Estimates for ideal, clean interfaces

Within ML-r2SCAN+rVV10, ScSe (100) on a TiO (201) substrate is found to have a work of separation of 1.3 J m⁻².
Y2BiO2 (101) on an YOF (01-12) substrate was studied in ML-r2SCAN+rVV10 (remark: this method failed a lab check: work of separation), where its work of separation equals 1.2 J m⁻².
Within ML-r2SCAN+rVV10, Cmc21 Mg2PN3(100) on Pnma GeSe(100) is found to have a work of separation of 0.5 J m⁻².
NiSi (111) on a Pt2B (0001) substrate was studied in ML-r2SCAN+rVV10, where its work of separation equals 3.9 J m⁻².
Within ML-r2SCAN+rVV10, Ti2GaN (0001) on a RuO2 (101) substrate is found to have a work of separation of 5.9 J m⁻².
TbZn (100) on a SrMg (111) substrate was studied in ML-r2SCAN+rVV10, where its work of separation equals 1.6 J m⁻².
Within ML-r2SCAN+rVV10, Fm-3m Co(111) on P41212 SiO2(101) (remark: this method failed a lab check: work of separation) is found to have a work of separation of 2.2 J m⁻².
P4/nmm TmOI(001) on F-43m BeTe(110) was studied in ML-r2SCAN+rVV10, where its work of separation equals 0.2 J m⁻².
AgScSe2 (10-12) on a Ca2Ge (001) substrate was studied in ML-r2SCAN+rVV10, where its work of separation equals 1.2 J m⁻².
P4/mmm CoPt(100) on R-3c Ni3C(10-14) was studied in ML-r2SCAN+rVV10, where its work of separation equals 4.6 J m⁻².
Within ML-r2SCAN+rVV10, Ta2Se (001) on a ZnGeO3 (0001) substrate (remark: this method failed a lab check: work of separation) is found to have a work of separation of 0.6 J m⁻².
Within ML-r2SCAN+rVV10, ZnSnO3 (11-20) on a Sb2S3 (100) substrate is found to have a work of separation of 0.5 J m⁻².
P63/mmc NbSe2(0001) on P63/mmc Na3As(0001) was studied in ML-r2SCAN+rVV10 (remark: this method failed a lab check: work of separation), where its work of separation equals 0.7 J m⁻².
Within ML-r2SCAN+rVV10, WS2 (0001) on a BaAgSb (0001) substrate is found to have a work of separation of 0.5 J m⁻².
Within ML-r2SCAN+rVV10, W2C (111) on a HfN (100) substrate is found to have a work of separation of 3.6 J m⁻².
Within ML-r2SCAN+rVV10, Au (100) on a RuAl (111) substrate is found to have a work of separation of 3.3 J m⁻².
Within ML-r2SCAN+rVV10, the ThO2 (110)/Ba (110) interface (remark: this method failed a lab check: a work of adhesion's change between two substrates) is found to have a work of separation of 0.8 J m⁻².
Within ML-r2SCAN+rVV10, Zr5Si3 (10-10) on a TaRu (111) substrate is found to have a work of separation of 4.4 J m⁻².
Within ML-r2SCAN+rVV10, Pt2B (0001) on a Ti6O (0001) substrate is found to have a work of separation of 5.9 J m⁻².
Within ML-r2SCAN+rVV10, P6/mmm VB2(10-11) on Pmmn RuB2(110) is found to have a work of separation of 3.9 J m⁻².
LaCuO3 (11-20) on a NdRhO3 (100) substrate was studied in ML-r2SCAN+rVV10 (remark: this method failed a lab check: work of separation), where its work of separation equals 3.3 J m⁻².
Within ML-r2SCAN+rVV10, MoC (10-11) on a CaI2 (0001) substrate (remark: this method failed a lab check: work of separation) is found to have a work of separation of 0.4 J m⁻².
CuTe (001) on a ZrSiO4 (100) substrate was studied in ML-r2SCAN+rVV10 (remark: this method failed a lab check: work of separation), where its work of separation equals 0.3 J m⁻².
Within ML-r2SCAN+rVV10, Al (111) on a BaCl2 (100) substrate (remark: this method failed a lab check: work of separation) is found to have a work of separation of 0.4 J m⁻².